orthorhombic Zr$_2$PaCuSbO$_9$ (Pmm2, orthorhombic); ML-r2SCAN (remark: without LO-TO splitting); ω$_{max}$(Γ) 762 1/cm
monoclinic BeTePNO$_5$ (P2$_1$/c, monoclinic); ML-HSE06 (remark: without LO-TO splitting); ω$_{max}$(Γ) 1399 1/cm